Within ML-PBEsol, Al2Cu2NbTa (Amm2) is found to have a predicted band gap Eg of 0.00 eV.